Machine-learning estimates, not calculations

With ML-predicted r2SCAN+rVV10, we obtain for P4/nmm SrHCl(001) on P-3m1 Sm2O2S(0001) a work of separation of 0.3 J/m².
With ML-predicted r2SCAN+rVV10, we obtain for the MoTe2(001) [P2_1/m]/YMg(111) [Pm-3m] interface a work of separation of 1.6 J/m².
With ML-predicted r2SCAN+rVV10, we obtain for P63mc ZnO(11-20) on P63/mmc K3As(0001) a work of separation of 0.9 J/m².
With ML-predicted r2SCAN+rVV10, we obtain for the Fe(100) [Im-3m]/LaCu2(0001) [P6/mmm] interface a work of separation of 2.8 J/m².
With ML-predicted r2SCAN+rVV10, we obtain for the LaSn3(110) [Pm-3m]/W(100) [Im-3m] interface a work of separation of 3.3 J/m².
Calculations on the Ti2AlN(0001) [P6_3/mmc]/Ba3MgNb2O9(0001) [P-3m1] interface with ML-predicted r2SCAN+rVV10 (remark: this method failed a lab check: work of separation) yield a work of separation of 1.9 J/m².
With ML-predicted r2SCAN+rVV10, we obtain for the Ir2P(110) [Fm-3m]/WSi2(110) [I4/mmm] interface a work of separation of 4.3 J/m².
Calculations on the MoP2(010) [Cmc2_1]/CsAgO(110) [I4/m] interface with ML-predicted r2SCAN+rVV10 (remark: this method failed a lab check: work of separation) yield a work of separation of 0.6 J/m².
With ML-predicted r2SCAN+rVV10, we obtain for Fm-3m Al(110) on I-42d ZnGeAs2(110) (remark: this method failed a lab check: work of separation) a work of separation of 1.2 J/m².
Calculations on the Xe(100) [Fm-3m]/InAs(100) [F-43m] interface with ML-predicted r2SCAN+rVV10 yield a work of separation of 0.2 J/m².
Calculations on the KSmS2(0001) [R-3m]/BaSe3(100) [P-42_1m] interface with ML-predicted r2SCAN+rVV10 yield a work of separation of 0.4 J/m².
Calculations on P4/nmm SrTiN2(001) on P4/nmm LiOH(001) with ML-predicted r2SCAN+rVV10 yield a work of separation of 0.8 J/m².
With ML-predicted r2SCAN+rVV10, we obtain for the PrHg(111) [Pm-3m]/Al(111) [Fm-3m] interface a work of separation of 1.9 J/m².
Calculations on Fm-3m ErAs(100) on I41/amd Sn(110) with ML-predicted r2SCAN+rVV10 yield a work of separation of 0.9 J/m².
With ML-predicted r2SCAN+rVV10, we obtain for the Gd2BiO2(103) [I4/mmm]/Zr2Si(101) [I4/mcm] interface a work of separation of 2.2 J/m².
Calculations on the Ta(110) [Im-3m]/SrMg2N2(10-11) [P-3m1] interface with ML-predicted r2SCAN+rVV10 (remark: this method failed a lab check: work of separation) yield a work of separation of 1.4 J/m².